Surrogate-model predictions

With surrogate HSE06, we obtain for a carbon interstitial defect neighboring a sodium atom occupying a scandium lattice site in cubic O3Sc2 an association energy (energy released on pairing) for n-type limit, EF = Ec of -0.96 eV.